crystal & symmetry & case & method & remark & result \\
\hline
NbO(AsO4) & Cc, #9 & As_i center & ML-DD-RSH-CAM & further charges may be stable & E(0/+) - E_VBM 5.49 eV \\
Sr2PdS2 & Immm, #71 & - & ML-DFT (r2SCAN) & - & electronic dielectric permittivity ε_el (r2SCAN meta-GGA) 6.88 \\
Zr16Si4C13S7(11-21) & P3m1, #156 & - & ML-DFT (r2SCAN) & - & surface energy γ 1.69 J/m² \\
Ca5Mg4Ga & P4/mmm, #123 & - & ML-DFT (r2SCAN) & - & ħω_p 4.99 eV \\
BiRh2O5 & Pnma, #62 & - & ML-DFT (r2SCAN) & - & estimated electronic band gap 0.00 eV \\
NaSr3InAs2P & Cm & - & ML-r²SCAN+rVV10 & - & B_0 40.4 GPa \\
interface between Y (0001) and YB2 (10−11) & - & - & ML-r²SCAN+rVV10 & this method failed a lab check & W_sep 2.55 J/m² \\
PtLa2S4 & Pnma & - & ML-r²SCAN+rVV10 & - & conduction-band effective mass 0.90 m0 \\